Surrogate-model predictions

| crystal | symmetry | case | theory | remark | result |
|---|---|---|---|---|---|
| Zn2SiO4 | I-42d | Al on Zn's site | ML-r2SCAN with HSE06 band edges | further charges may be stable | (+1/0) thermodynamic transition level above the valence band edge 4.74 eV |
| ZnGa4Se5 | P-3m1 | vacant Zn site, growth conditions most conducive to defect formation | ML-r2SCAN+rVV10 with HSE06 band edges | further charges may be stable | ΔHf (EF = E_VBM + Eg/2) 0.58 eV |
| potassium(110)/Mg-terminated potassium magnesium fluoride (001) (cubic perovskite type) interface | - | - | ML-r2SCAN+rVV10 with HSE06 band edges | - | ΦBn 1.88 eV |
| interface of AlAs0.125P0.75Sb0.125 with ZnS1−xTex (x = 0.4375) grown on Si(001) | - | - | ML-HSE06 with spin–orbit coupling | this method failed a lab check | conduction band offset (second layer relative to the first layer) 0.46 eV |
| amorphous Si95Al5 oxynitride with 42% N | - | - | ML-r2SCAN+rVV10 | a learned potential made the glass | density (d) 2.67 g/cm3 |
| LaAlO3/LaGa0.25Sc0.75O3 on PrScO3(001) | - | - | an ML model of a dielectric-dependent hybrid with spin–orbit coupling | this method failed a lab check | conduction band offset (second layer relative to the first layer) 1.03 eV |
| In(101) on SnO2(110) (rutile structure) | - | - | ML-r2SCAN+rVV10 with HSE06 band edges | - | ΦBn -0.49 eV |
| CaPtIn6 | P4/mmm | - | ML-r²SCAN | - | formation energy from the elements -0.41 eV/atom |
| La4Rh3P(001) surface | P4/mmm | - | ML-RPBE | - | RPBE adsorption energy of S -2.48 eV |
| Sn impurity in Cu at T = 700 K | - | - | ML-r²SCAN | - | GB segregation free energy -0.61 eV |
| KAu11In20 | Cm | - | ML-r2SCAN+rVV10 | - | predicted energy band gap 0.00 eV |
| Ce(001) on KBr(001) (rock salt structure) | - | - | ML-r2SCAN+rVV10 | this method failed a lab check | interfacial work of separation 0.37 J/m^2 |
| Pt3Pd on amorphous ZrO2 | - | - | ML-r²SCAN | a learned potential made the glass; this method failed a lab check | effective work function (EWF) 5.08 eV |
| lithium hexafluorophosphate | R-3 | - | ML-HSE06 | - | ε_inf 1.87 |
| interface of strontium hafnate with potassium metaantimonate grown on KTaO3(001) | - | - | an ML model of a dielectric-dependent hybrid with spin–orbit coupling | this method failed a lab check | conduction band offset (second layer relative to the first layer) -4.04 eV |
| rhombohedral titanium(III) oxide (0001)/cubic trivanadium silicide (111) interface | - | - | ML-r2SCAN+rVV10 | this method failed a lab check | interfacial work of separation 3.34 J/m^2 |